Crystal & Space group & Case & Method & Remark & Result \\
\hline
Ni(111)/PbI2 monolayer contact & - & - & ML-r2SCAN+rVV10 with HSE06 band edges & this method failed a lab check & Schottky barrier Φn -0.09 eV \\
Pmn2_1 Cu2ZnSiS4(010)/P6_3mc MgSe(10-10) [4H polytype] & - & - & ML-r2SCAN+rVV10 & this method failed a lab check & interface separation energy 0.45 J m⁻² \\
NdSbSiO6 & P312, #149 & - & ML-r2SCANh & - & E_form -2.70 eV atom⁻¹ \\
InCoFe4(111) slab & P4/mmm, #123 & - & ML-DFT-r2SCAN & - & work function 4.27 eV \\
amorphous Fe64Pt19B17 & - & - & ML-DFT-r2SCAN & a learned potential made the glass; the modulus is about 15% above a fully relaxed glass's & Young's modulus 143 GPa \\
Sc5Mg2Y10BaSe18 & C2/m, #12 & - & ML-DFT-HSE06 & - & estimated bandgap energy 0.00 eV \\
AgLaCaTe3 & P2_1/m, #11 & zirconium substituting for lanthanum & ML-r2SCAN+rVV10 with HSE06 band edges & further charges may be stable & E(1+/0) - E_VBM 1.03 eV \\
Sn4AuPd2 & C2/m, #12 & - & ML-DFT-r2SCAN & - & modulus of rigidity (G) 30.2 GPa \\